Machine-learning estimates, not calculations

According to ML-estimated DFT-HSE06, the vacancy–N complex ($\mathrm{V_{Hf}}$–$\mathrm{N_{O}}$) in HfO$_{2}$ (Pca2$_{1}$, orthorhombic) (remark: shallow levels aren't counted) has a transition level ε(−3/−5) measured from the VBM of 3.08 eV. According to surrogate DFT-HSE06, Re on Si's site next to Si on O's site in Si2N2O (Cmc21) (remark: shallow levels aren't counted) has a transition level ε(−1/−2) measured from the VBM of 5.22 eV. According to ML-estimated DFT-HSE06, the Cl–Al complex ($\mathrm{Cl_{O}}$–$\mathrm{Al_{Ti}}$) in rutile TiO$_{2}$ (P4$_{2}$/mnm, tetragonal) (remark: shallow levels aren't counted) has a transition level ε(+2/0) measured from the VBM of 0.53 eV. According to estimated DFT-HSE06, a vanadium-for-Ge substitution next to an Au-for-Si substitution in zinc-blende SiGe (F-43m, cubic) (ordered alloy) (remark: shallow levels aren't counted) has a transition level ε(−1/−2) measured from the VBM of 0.84 eV. At the ML-DFT-HSE06 level, the Cu–Mo complex ($\mathrm{Cu_{i}}$–$\mathrm{Mo_{Ga}}$) in β-Ga$_{2}$O$_{3}$ (remark: shallow levels aren't counted) shows a transition level ε(+1/−1) measured from the VBM of 4.07 eV. At the ML-predicted DFT-HSE06 level, Mg on Si's site next to a vacancy of Si in alpha-quartz SiO2 (P3221) (remark: shallow levels aren't counted) shows a transition level ε(−2/−4) measured from the VBM of 5.88 eV. According to ML-estimated DFT-HSE06, the Fe–Cl complex ($\mathrm{Fe_{i}}$–$\mathrm{Cl_{i}}$) in baddeleyite (ZrO$_{2}$) (remark: shallow levels aren't counted) has a transition level ε(+1/0) measured from the VBM of 3.42 eV. At the ML-DFT-HSE06 level, Ca on Sc's site next to P on O's site in cubic Sc2O3 (Ia-3) (remark: shallow levels aren't counted) shows a transition level ε(0/−2) measured from the VBM of 3.11 eV.